ML-r2SCAN meta-GGA gives crystalline VWC2 on amorphous Al2O3 with 4.5 O/nm² between them (remark: a learned potential made the glass; this method failed a lab check) an effective work function of 4.3 eV. ML-r2SCAN meta-GGA predicts that Yb<sub>2</sub>Ge in P6<sub>3</sub>/mmc (remark: without LO-TO splitting) has a highest zone-center phonon of 162 cm⁻¹. ML-r2SCAN meta-GGA predicts that Fe2CoRe24RhN2 in P-4m2 has a shear modulus of 170 GPa. ML-r2SCAN meta-GGA predicts that glassy Zn–In–P–O (25.8 at.% Zn, 9.3 at.% In, 7.2 at.% P and 57.7 at.% O) (remark: a learned potential made the glass) has a static dielectric constant of 12. ML-r2SCAN meta-GGA predicts that the (102) surface of Ag2BeSiS4 in I-42m has an ionization energy of 5.9 eV. ML-r2SCAN meta-GGA predicts that In<sub>4</sub>SrBaF<sub>16</sub> in P-1 (remark: without LO-TO splitting) has a highest zone-center phonon of 534 cm⁻¹. ML-r2SCAN meta-GGA gives glassy Zr–Ge–Si–O (20 at.% Zr, 12.67 at.% Ge, 0.67 at.% Si and 66.67 at.% O) (remark: a learned potential made the glass) a static dielectric constant of 16. ML-r2SCAN+D3 predicts that glassy GaSiTeSe (atomic ratio Ga:Si:Te:Se = 1:10:22:67) (remark: a learned potential made the glass) has a predicted gap without tail states of 1.3 eV. ML-HSE06 hybrid DFT gives Ga<sub>2</sub>SiSbO<sub>6</sub> in P1 an electronic permittivity of 4.0. ML-r2SCAN meta-GGA predicts that Zn<sub>2</sub>Rh<sub>3</sub>Hf in P-3m1 (remark: without LO-TO splitting) has a highest zone-center phonon of 232 cm⁻¹. ML-r2SCAN+rVV10 predicts that Tl2Bi3AsS2 in P3112 has a plasma frequency of 1.0 eV. ML-r2SCAN+rVV10 predicts that tetragonal yttrium disilicide (001) covered by NiAs-type rhodium monotelluride (10-10) (remark: this method failed a lab check) has a work of separation of 1.6 J/m².